# Approximate values from a learned model for known or invented materials (not first-principles results)

Within ML-r²SCAN on a learned potential's paths, v(Al) migration in niobium trialuminide (I4/mmm, #139) (path: the easiest) is found to have a migration barrier of 1.19 eV.

V(Po) migration in GePoO4 (I41/a, #88) (ion charge: 3, path: the easiest) was studied in ML-HSE06 on a learned potential's paths, where its migration barrier equals 3.12 eV.